Surrogate-model predictions

[estimated HSE] θ-aluminum(III) oxide (space group C2/m, monoclinic), Na in an interstitial position paired with a C-for-O substitution (Na_i–C_O) (remark: shallow levels aren't counted): transition level ε(4+/3+) measured from the VBM = 1.3 eV